ML estimates for possibly hypothetical materials (not simulated directly).

We ran ML-r2SCAN on Al4Rh2Pt3 [C2/m] and found that its elastic constant (C11) is 303 GPa.

We ran ML-r²SCAN+rVV10 on Co$_{2}$Ho$_{4}$PSe [Cmcm] and found that its elastic constant (C11) is 152 GPa.

We ran ML-r2SCAN on LaGe2AsSi [Imm2] and found that its elastic constant (C11) is 131 GPa.

We ran ML-r²SCAN+U on AlTiW2O8 [P-1] and found that its elastic constant (C11) is 384 GPa.

When NiYSr$_{2}$PO$_{3}$ [P4/nmm] is calculated with ML-r2SCAN, the elastic constant (C11) is 186 GPa.

We ran ML-r2SCAN on Mo$_{3}$Ta [Cmcm] and found that its elastic constant (C11) is 442 GPa.

We ran ML-r²SCAN+rVV10 on CuSb$_{16}$Pt$_{3}$ [I-42m] and found that its elastic constant (C11) is 135 GPa.

We ran ML-r2SCAN on NASICON NTP and found that its elastic constant (C11) is 221 GPa.

When AgNiGa$_{5}$ErSm$_{3}$ [P4/mmm] is calculated with ML-r2SCAN, the elastic constant (C11) is 133 GPa.

We ran ML-r²SCAN+rVV10 on GaBa$_{3}$K$_{3}$As$_{4}$ [P6$_{3}$mc] and found that its elastic constant (C11) is 53 GPa.

We ran ML-r2SCAN on Sn$_{4}$Ag$_{4}$Ga$_{4}$YBa [R-3m] and found that its elastic constant (C11) is 92 GPa.

When Ta4AlB [P4/mcc] is calculated with ML-r2SCAN, the elastic constant (C11) is 371 GPa.